Crystal & Symmetry & Functional & Remark & Estimated bandgap energy [eV] \\
\hline
Ga$_2$FePtO$_6$ & P2$_1$/m & ML-HSE06 & - & 1.91 \\
Sr$_7$LaMgNbCr$_4$O$_{16}$ & Cc & ML-HSE06 & - & 1.84 \\
C9H8F7NSi & P-1 & ML-HSE06 & - & 4.14 \\
Pm$_3$Dy & P6$_3$/mmc & ML-HSE06 & 4f levels left out & 0.00 \\
Rb$_3$Sc$_2$BiSe$_6$ & C2/m & ML-HSE06 & - & 2.87 \\
HoTa$_3$O$_9$ & P2$_1$/m & ML-HSE06 & 4f levels left out & 4.93 \\
KTi6C4O4 & No. 11 & ML-HSE06 & - & 0.00 \\
Sr$_9$Ca$_3$Te$_4$S$_2$O$_6$ & Immm & ML-PBE0 & - & 3.65 \\
RaCaSc$_2$Al$_2$O$_8$ & P3 & ML-G0W0 with spin-orbit coupling & - & 6.85 \\
Na$_3$Li$_2$TcO$_6$ & I$\bar{4}$3m & ML-HSE06 & - & 2.86 \\
SbAs3P2O12 & Cc & ML-HSE06 & - & 5.50 \\
Sc4TiN5 & I4/mmm & ML-HSE06 & - & 0.00 \\
La$_8$O$_9$Se$_3$ & C2/m & ML-HSE06 & - & 3.49 \\
Ta3SIBr6 & P3m1 & ML-HSE06 & - & 1.55 \\
C$_{18}$H$_{10}$Se$_2$ & P2$_1$/c & ML-HSE06 & - & 2.82 \\
LiCuHfSe$_2$S & Cmcm & ML-HSE06 & - & 1.21 \\